Compound & Symmetry & Method & Remark & Result \\
\hline
monoclinic KSn$_3$GeIrAu$_{15}$ & C2/m & ML-r2SCAN & - & density 13.9 g/cm³ \\
Ti$_4$P$_3$ on GaAs(001) & - & ML-r2SCAN with HSE06 band edges & this method failed a lab check & hole barrier 0.60 eV \\